Estimated by a model fitted to DFT

surrogate r2SCAN+rVV10 predicts that KYS2(10-14) (R-3m)/Bi2O2Se(103) (I4/mmm) has an interface separation energy of 0.98 J/m^2.
surrogate r2SCAN+rVV10 gives Cmcm YGe3(001) on Im-3m V(100) an interface separation energy of 3.1 J/m^2.
surrogate r2SCAN+rVV10 predicts that MgCl2(0001) (P-3m1)/CrBr3(0001) (R-3) has an interface separation energy of 0.21 J/m^2.
surrogate r2SCAN+rVV10 gives Co(10-11) (P63/mmc)/ZnF2(110) (P42/mnm) (remark: this method failed a lab check: work of separation) an interface separation energy of 0.83 J/m^2.
surrogate r2SCAN+rVV10 gives Pt(111) (Fm-3m)/NiSb(10-10) (P63/mmc) an interface separation energy of 2.5 J/m^2.
surrogate r2SCAN+rVV10 predicts that P4/mmm MnIr(101) on P63mc PbI2(0001) [4H polytype] (remark: this method failed a lab check: work of separation) has an interface separation energy of 0.62 J/m^2.
surrogate r2SCAN+rVV10 predicts that V3Si(110) (Pm-3n)/Mo(110) (Im-3m) has an interface separation energy of 5.21 J/m^2.
surrogate r2SCAN+rVV10 gives PdAs2(110) (Pa-3)/SiO2(100) (P41212) (remark: this method failed a lab check: work of separation) an interface separation energy of 1.45 J/m^2.